Approximate values from a learned model for materials that may not exist (not simulated directly):

Formula, Theory, Interface energy [J/m²]
TiGa3 in contact with ZnO (0001), ML-r2SCAN, -1.49
Sc3Si5 in contact with GaN (10-10), ML-r2SCAN, 0.12
ScGa2 in contact with BAs (001), ML-r2SCAN, 0.52
Pd2Ga in contact with ZnS (110), ML-r2SCAN, 1.24
YNi in contact with BAs (110), ML-r2SCAN, -0.98
Hf on GaAs(001), ML-r2SCAN, -0.71
TaAl3 in contact with InAs (110), ML-r2SCAN, 1.22
TiN on Si(001), ML-r2SCAN, 2.00
RhBi2 in contact with Ge (001), ML-r2SCAN, 0.59
YCu2 on AlGaN2(0001), ML-r2SCAN, 0.23
Rh2Si on 3C-SiC(001), ML-r2SCAN, 1.39
TiAl on β-Ga2O3(100), ML-r2SCAN, -2.93
Os in contact with ZnSe (001), ML-r2SCAN, 2.43
Ta2AlC on SiGe(110), ML-r2SCAN, 0.65
NiSi2 on AlGaN2(000-1), ML-r2SCAN, 1.14
Nb6C5 in contact with Si (111), ML-r2SCAN, 1.10
Zr3Ir on GaP(001), ML-r2SCAN, -0.61
ZrRu in contact with Si (110), ML-r2SCAN, 0.50
ErSi on GaN(0001), ML-r2SCAN, 0.48
ZrNi in contact with Si (110), ML-r2SCAN, -0.32
Pd2Ga in contact with c-BN (110), ML-r2SCAN, 3.95
ZrSi on AlP(110), ML-r2SCAN, 0.83
Sc3FeC4 on c-BN(001), ML-r2SCAN, 2.36
Mo3Ge in contact with GaN (000-1), ML-r2SCAN, 1.75
Mo in contact with GaN (0001), ML-r2SCAN, 1.62
Ca5Ag3 in contact with c-BN (110), ML-r2SCAN, 2.83
NbAl3 in contact with N-terminated diamond (001), ML-r2SCAN, 2.34
Pt3In in contact with Ge (111), ML-r2SCAN, -0.25
Pd2Ge on AlN(0001), ML-r2SCAN, 2.29
CaAl2 in contact with Ga2AsP (110), ML-r2SCAN, -0.11
YH2 on AlGaAs2(001), ML-r2SCAN, -0.38
Zr3Ga2 in contact with Ge (111), ML-r2SCAN, -0.18